Machine-learning estimates, not calculations

[estimated HSE06] hexagonal La2O3 in P-3m1, #164, Te-vacancy pair (Te_O–Va_La): pairing energy for neutral defects (isolated defects minus complex) = 5 eV
[ML-estimated HSE06] β-Si3N4 in P63/m, Fe on Si's site next to In on Si's site: pairing energy for Fe_Si^{-} + In_Si^{-} ⇌ (Fe_Si-In_Si)^{2-} (isolated defects minus complex) = -0.54 eV
[estimated HSE06] fluorite CeO2, Cl-F pair (Cl_O–F_i) (remark: shallow levels aren't counted): (2+/0) CTL below the CBM = 2.51 eV
[ML-estimated HSE06] zircon-type ZrSiO4, C-Ti pair (C_Zr–Ti_Zr): pairing energy for C_Zr^{3+} + Ti_Zr^{0} ⇌ (C_Zr-Ti_Zr)^{3+} (isolated defects minus complex) = 0.23 eV
[ML-HSE06] 4H-SiC, Ag-Pd pair (Ag_C–Pd_C) (remark: shallow levels aren't counted): (3+/2+) CTL above the VBM = 0.07 eV
[ML-HSE06] beta-Ga2O3 in C2/m, #12, N-P pair (N_O–P_Ga) (remark: shallow levels aren't counted): (3+/2+) CTL above the VBM = 0.83 eV
[estimated HSE06] monoclinic ZrO2, Mg-Ni pair (Mg_Zr–Ni_i): pairing energy for neutral defects (isolated defects minus complex) = 4.42 eV
[estimated HSE06] monoclinic InGaZnO4 in P2/m, #10, Ga-Zr pair (Ga_Zn–Zr_Ga), compositionally ordered alloy: pairing energy for Ga_Zn^{+} + Zr_Ga^{+} ⇌ (Ga_Zn-Zr_Ga)^{2+} (isolated defects minus complex) = -0.28 eV
[ML-HSE06] rutile GeO2 in P42/mnm, #136, N-S pair (N_O–S_O): pairing energy for N_O^{-} + S_O^{0} ⇌ (N_O-S_O)^{-} (isolated defects minus complex) = 0.09 eV
[estimated HSE06] monoclinic ordered Hf0.5Zr0.5O2 in Pc, #7, Al-I pair (Al_Zr–I_O), compositionally ordered alloy: pairing energy for neutral defects (isolated defects minus complex) = 5.54 eV
[ML-estimated HSE06] hexagonal GaN, Nb-N pair (Nb_Ga–N_i) (remark: shallow levels aren't counted): (2+/+) CTL above the VBM = 1.12 eV
[ML-estimated HSE06] theta-Al2O3, Cu-H pair (Cu_Al–H_i): pairing energy for p-type limit, EF = Ev (isolated defects minus complex) = 0.16 eV
[surrogate HSE06] α-quartz SiO2 in P3221, S on O's site next to Sb on Si's site: pairing energy for n-type limit, EF = Ec (isolated defects minus complex) = 1.24 eV
[surrogate HSE06] zinc-blende Si0.5Ge0.5 in F-43m, #216, Au-Sb pair (Au_Ge–Sb_Si), compositionally ordered alloy: pairing energy for Au_Ge^{2-} + Sb_Si^{+} + e⁻ ⇌ (Au_Ge-Sb_Si)^{2-} (isolated defects minus complex) = 1.07 eV
[ML-estimated HSE06] cubic BN, Al-Cu pair (Al_B–Cu_i): pairing energy for n-type limit, EF = Ec (isolated defects minus complex) = 0.78 eV
[estimated HSE06] cubic MgO in Fm-3m, #225, Ge-Y pair (Ge_Mg–Y_Mg): pairing energy for Ge_Mg^{2-} + Y_Mg^{+} ⇌ (Ge_Mg-Y_Mg)^{-} (isolated defects minus complex) = 1.32 eV
[ML-estimated HSE06] zinc-blende GaAs in F-43m, #216, B-Ni pair (B_Ga–Ni_i): pairing energy for B_Ga^{0} + Ni_i^{0} ⇌ (B_Ga-Ni_i)^{0} (isolated defects minus complex) = 0.17 eV
[ML-estimated r²SCAN] YF3 in Pnma, Fe migration by the interstitial mechanism, orthorhombic, charge +1: migration barrier = 1.08 eV
[ML-estimated r²SCAN] zinc-blende AlAs in F-43m, #216, Ge_i migration, 4+ charge state: migration barrier = 2.01 eV
[ML-r²SCAN] zinc-blende CdTe in F-43m, #216, vacancy-assisted diffusion of substitutional W on Cd sites, 2- charge state: migration barrier = 1.63 eV
[ML-HSE06] tetragonal SrTiO3 in I4/mcm, #140, As_i migration, 5+ charge state: migration barrier = 1.86 eV
[ML-predicted HSE06] cubic Y2O3 in Ia-3, #206, Hf-Ni pair (Hf_Y–Ni_i): pairing energy for neutral defects (isolated defects minus complex) = 0.45 eV
[estimated HSE06] diamond-cubic Si in Fd-3m, #227, Au_i migration, 1- charge state: migration barrier = 0.76 eV
[ML-estimated r²SCAN] fcc Rh in Fm-3m, #225, vacancy-assisted diffusion of substitutional Ba on Rh sites: migration barrier = 2.31 eV
[estimated HSE06] bixbyite In2O3 in Ia-3, B on In's site next to Ca on In's site: pairing energy for n-type limit, EF = Ec (isolated defects minus complex) = 0.31 eV
[surrogate r²SCAN] rutile SnO2 in P42/mnm, #136, vacancy-assisted diffusion of substitutional Mo on Sn sites, 2- charge state: migration barrier = 3.53 eV
[ML-estimated HSE06] wurtzite AlN in P63mc, #186, P-Zn pair (P_Al–Zn_Al): pairing energy for neutral defects (isolated defects minus complex) = 3.44 eV
[surrogate r²SCAN] diamond-cubic C in Fd-3m, #227, vacancy-assisted diffusion of substitutional Zr on C sites, 2- charge state: migration barrier = 8.96 eV
[ML-r²SCAN] InP in F-43m, Cd migration by the vacancy mechanism, zinc-blende, on In's site, paired with a vacancy of In, charge -4: migration barrier = 1.77 eV
[ML-predicted HSE06] B4 ZnO, Si-Ta pair (Si_Zn–Ta_Zn): pairing energy for neutral defects (isolated defects minus complex) = -0.96 eV
[ML-HSE06] monoclinic HfO2 in P21/c, #14, Hf-Si pair (Hf_O–Si_Hf) (remark: shallow levels aren't counted): (4+/2+) CTL above the VBM = 3.08 eV
[ML-predicted HSE06] zinc-blende ZnSe in F-43m, Re on Zn's site next to Sn on Zn's site: pairing energy for Re_Zn^{+} + Sn_Zn^{+} ⇌ (Re_Zn-Sn_Zn)^{2+} (isolated defects minus complex) = 0.11 eV